A fitted model's guesses for possibly hypothetical materials

1. YPt$_{2}$(111)/MnO(100) interface: ML-r²SCAN+rVV10 (remark: this method failed a lab check) work of separation W$_{sep}$ 2.04 J/m²
2. Li$_{2}$Zr$_{3}$P$_{3}$ (P6$_{3}$/mcm, #193), (10$\bar{1}$1) slab: ML-r2SCAN work function 3.31 eV